Machine-learning estimates for real and hypothetical materials (not simulated directly).

1. vuagnatite (CaAlSiO5H): ML-r2SCAN bulk elastic modulus 150 GPa
2. Ca4NPI2 [I-42m]: ML-r2SCAN+rVV10 bulk elastic modulus 40.1 GPa
3. Ca14Zn10Ga3Si2Ge [Immm]: ML-r2SCAN bulk elastic modulus 43.2 GPa
4. ScY12Al3 [P4/mmm]: ML-r2SCAN bulk elastic modulus 47.2 GPa
5. In2MgBa3 [P4/mmm]: ML-r2SCAN bulk elastic modulus 21.0 GPa
6. Re2Zn2CaP10 [Cmm2]: ML-r2SCAN bulk elastic modulus 113 GPa
7. Rb2SiTe3 [C2/m]: ML-r2SCAN+rVV10 bulk elastic modulus 13.8 GPa
8. Sr8P2N3 [C2/m]: ML-r2SCAN+rVV10 bulk elastic modulus 39.4 GPa
9. AlMnSi2 [Pmma]: ML-PBEsol bulk elastic modulus 160 GPa
10. Ru4TiSc14Se5 [Imm2]: ML-r2SCAN bulk elastic modulus 90 GPa
11. Co4Fe4MnTi3C4 [R-3m]: ML-r2SCAN bulk elastic modulus 198 GPa
12. Ga2Zn4Mg [R-3m]: ML-r2SCAN bulk elastic modulus 66 GPa
13. Ca2Ru2B2C [C2/m]: ML-PBEsol bulk elastic modulus 96 GPa
14. TlAg3HfS4 [P-43m]: ML-r2SCAN+rVV10 bulk elastic modulus 34.5 GPa
15. Sc3InGaB3O12 [Ia-3]: ML-r2SCAN+rVV10 bulk elastic modulus 203 GPa
16. In3As4Se9S3 [P-1]: ML-r2SCAN+rVV10 bulk elastic modulus 21.1 GPa
17. ZnRb2K2F6 [I-42d]: ML-r2SCAN bulk elastic modulus 34.1 GPa
18. Cs4IF3 [Cmmm]: ML-r2SCAN+rVV10 bulk elastic modulus 18.8 GPa
19. Sr4In7 [R-3m]: ML-r2SCAN+rVV10 bulk elastic modulus 38.7 GPa
20. Cr2B3Mo [C2/m]: ML-r2SCAN bulk elastic modulus 262 GPa
21. BiPdS [P3m1]: ML-r2SCAN+rVV10 bulk elastic modulus 72 GPa
22. Yb(IrO3)3·2H2O [P-1]: ML-r2SCAN+rVV10 bulk elastic modulus 113 GPa
23. Hf8PdAs4Te8 [R-3m]: ML-r2SCAN bulk elastic modulus 51.0 GPa
24. AlMgCsF6 [Imma]: ML-r2SCAN+rVV10 bulk elastic modulus 70 GPa